Machine-learning estimates, not calculations

At the ML-estimated r²SCAN+rVV10 level, hexagonal Co(0001) deposited on orthorhombic ZrPtGe(001) shows an ideal work of separation (W$_{sep}$) of 3.5 J/m². According to ML-estimated r²SCAN+rVV10, cubic TiC(100) deposited on monoclinic Cu$_{2}$GeSe$_{3}$(010) (remark: this method failed a lab check: work of separation) has an ideal work of separation (W$_{sep}$) of 1.04 J/m². At the ML-estimated r²SCAN+rVV10 level, cubic BP(110) deposited on trirutile MgSb$_{2}$O$_{6}$(100) shows an ideal work of separation (W$_{sep}$) of 3.51 J/m². At the ML-estimated r²SCAN+rVV10 level, MAX-phase Ti$_{2}$AlN(0001) deposited on rhombohedral LaCuO$_{3}$(11$\bar{2}$0) shows an ideal work of separation (W$_{sep}$) of 7.27 J/m². According to ML-estimated r²SCAN+rVV10, tetragonal Rb$_{2}$HgO$_{2}$(001) deposited on tetragonal AlInAs$_{2}$(001) [zincblende (100)] has an ideal work of separation (W$_{sep}$) of 0.62 J/m². According to ML-estimated r²SCAN+rVV10, cubic LaPd$_{3}$(110) deposited on stannite Cu$_{2}$CdGeTe$_{4}$(001) (remark: this method failed a lab check: work of separation) has an ideal work of separation (W$_{sep}$) of 1.89 J/m². At the ML-estimated r²SCAN+rVV10 level, tetragonal NbAs(101) deposited on bcc Na(110) shows an ideal work of separation (W$_{sep}$) of 1.55 J/m². According to ML-estimated r²SCAN+rVV10, orthorhombic ZrTe$_{5}$(021) deposited on cubic RhSi(110) has an ideal work of separation (W$_{sep}$) of 0.99 J/m². According to ML-estimated r²SCAN+rVV10, cubic LuRh$_{2}$(110) deposited on Chevrel-phase Mo$_{3}$Te$_{4}$(01$\bar{1}$2) has an ideal work of separation (W$_{sep}$) of 1.87 J/m². According to ML-estimated r²SCAN+rVV10, P63/mmc TaS2(0001) on Pm-3m LaSn3(111) has an ideal work of separation (W$_{sep}$) of 1.29 J/m². At the ML-estimated r²SCAN+rVV10 level, I41/amd WB(001) on P-6m2 LiPd(10-10) shows an ideal work of separation (W$_{sep}$) of 3.42 J/m². At the ML-estimated r²SCAN+rVV10 level, hexagonal MoN(10$\bar{1}$0) deposited on cubic ZnSe$_{2}$(100) (remark: this method failed a lab check: work of separation) shows an ideal work of separation (W$_{sep}$) of 1.91 J/m². At the ML-estimated r²SCAN+rVV10 level, CsCl-type HoHg(100) deposited on cubic ZrO$_{2}$(111) (remark: this method failed a lab check: work of separation) shows an ideal work of separation (W$_{sep}$) of 1.99 J/m². According to ML-estimated r²SCAN+rVV10, fcc Cu(100) deposited on η′-Cu$_{6}$Sn$_{5}$(100) has an ideal work of separation (W$_{sep}$) of 2.53 J/m². According to ML-estimated r²SCAN+rVV10, Fm-3m NaI(100) on C2/c CaAl4O7(100) has an ideal work of separation (W$_{sep}$) of 0.55 J/m². According to ML-estimated r²SCAN+rVV10, Ca(111) in contact with MoC(10$\bar{1}$1) (remark: this method has passed no lab check, and failed one on pairs that react) has a separation work of 2.35 J/m². According to ML-estimated r²SCAN+rVV10, fcc Pt(111) deposited on half-Heusler HoAuSn(110) (remark: this method failed a lab check: work of separation) has an ideal work of separation (W$_{sep}$) of 3.61 J/m². According to ML-estimated r²SCAN+rVV10, L10 NbIr(110) deposited on cubic K$_{2}$PdCl$_{6}$(110) (remark: this method failed a lab check: work of separation) has an ideal work of separation (W$_{sep}$) of 1.92 J/m². At the ML-estimated r²SCAN+rVV10 level, bcc W(100) deposited on orthorhombic AgCu$_{2}$PS$_{4}$(010) (remark: this method failed a lab check: work of separation) shows an ideal work of separation (W$_{sep}$) of 3.19 J/m². According to ML-estimated r²SCAN+rVV10, Ce(001) in contact with NbC(110) (remark: this method has passed no lab check, and failed one on pairs that react) has a separation work of 4.07 J/m². According to ML-estimated r²SCAN+rVV10, I4/mmm Rb2HgO2(001) on Pm-3m BaSnO3(110) has an ideal work of separation (W$_{sep}$) of 0.38 J/m². At the ML-estimated r²SCAN+rVV10 level, cubic CeO$_{2}$(110) deposited on rutile CoF$_{2}$(110) shows an ideal work of separation (W$_{sep}$) of 0.86 J/m². At the ML-estimated r²SCAN+rVV10 level, bcc W(110) deposited on cementite-type Cr$_{3}$C(001) shows an ideal work of separation (W$_{sep}$) of 6.11 J/m². According to ML-estimated r²SCAN+rVV10, cubic PrN(100) deposited on hexagonal MgTe(10$\bar{1}$0) has an ideal work of separation (W$_{sep}$) of 0.62 J/m².